A fitted model's guesses for materials that may not exist (not simulated directly)

## cubic B3Ni (Fm-3m)
ML-r2SCAN meta-GGA results
bulk modulus: 249 GPa

## Li (110) on Mg-ended KMgF3 (001)
ML-r2SCAN+rVV10 with HSE06 band edges results
electron barrier: 2.1 eV

## Pd (001) on B-ended MoB2 (0001)
ML-r2SCAN+rVV10 results
remark: this method failed a lab check
work of separation: 4.1 J/m²

## orthorhombic CaIrSi2 (Cmcm)
ML-r2SCAN meta-GGA results
shear modulus: 46 GPa

## HfZn2 on ZnO(000-1)
ML-r2SCAN meta-GGA results
interface energy: -1.7 J/m²

## amorphous Ta42La40Hf18 oxide
ML-r2SCAN+rVV10 results
remark: a learned potential made the glass
formation energy: -3.5 eV/atom

## monoclinic CsLa2TlPt2O6 (C2/m)
ML-r2SCAN meta-GGA results
hole mass: 1.7 m_e

## film of hexagonal Zr5Al3C (10-10) on tetragonal CoPt (101), lattice match 4
ML-r2SCAN+rVV10 results
remark: this method failed a lab check
work of separation: 4.1 J/m²

## Ge/AlAs1−xPx (x = 0.5) heterojunction, (001) orientation, at the in-plane lattice constant of AlP
ML-HSE06 + spin-orbit coupling results
remark: this method failed a lab check
hole barrier from the first layer into the second: 1.6 eV

## orthorhombic HfCrCu8Se10 (Fmm2), (010)-oriented surface
ML-RPBE results
adsorption energy of N by RPBE: 1.7 eV

## In0.0625Ga0.9375As0.6875P0.3125/InxAl1−xP (x = 0.5625) heterojunction, (001) orientation, at the in-plane lattice constant of GaAs
ML-HSE06 + spin-orbit coupling results
remark: this method failed a lab check
hole barrier from the first layer into the second: 0.6 eV

## orthorhombic MgZnPtO4 (Imma)
ML-HSE06, on the structure from r2SCAN results
electronic permittivity in HSE06: 4.4

## trirutile zinc antimonate, H_i, optimal growth conditions for forming the defect
ML-r2SCAN with HSE06 band edges results
remark: further charges may be stable
formation energy with Fermi level in mid gap: -0.6 eV

## tetragonal Sr3Lu2O6 (I4/mmm)
ML-r2SCAN meta-GGA results
static dielectric constant: 26

## amorphous Al32Ge17Te51 (at.%)
ML-r2SCAN with HSE06's shift results
remark: a learned potential made the glass; this method failed a lab check
estimated Tauc gap: 1.1 eV

## monoclinic ordered SrTe0.5Se1.5 (P21/c), at a temperature of 300 K
ML-r2SCAN+rVV10 results
isotopically pure lattice thermal conductivity: 1.4 W/(m K)

## cubic Al (110)/cubic Mg2GeO4 (110)
ML-r2SCAN+rVV10 with HSE06 band edges results
remark: this method failed a lab check
electron barrier: 1.2 eV

## KOsONCl5 (P21/m), neutral O vacancy, O-rich
ML-r2SCAN meta-GGA results
formation energy: 2.5 eV

## bilayer AgTe
ML-r2SCAN+rVV10 results
remark: this method failed a lab check
work of separation: 0.37 J/m²

## amorphous Ti58Sn15Se27 (at.%)
ML-r2SCAN with HSE06's shift results
remark: a learned potential made the glass; this method failed a lab check
estimated Tauc gap: 2.4 eV

## In0.9Mg0.1O1.45/4H-SiC insulator-semiconductor interface
ML-r2SCAN with hybrid band edges results
remark: a learned potential made the glass; this method failed a lab check
electron barrier: -1.8 eV

## film of Ni2In3 on Si (110)
ML-r2SCAN meta-GGA results
interface energy: 0.7 J/m²

## Nd4Ir7Ge6 (Im-3m), (100) surface
ML-RPBE results
adsorption energy of H by RPBE: -0.9 eV

## monoclinic Y2ZrO5 (P21/c)
ML-DD-RSH-CAM with spin-orbit coupling results
estimated band gap: 6.7 eV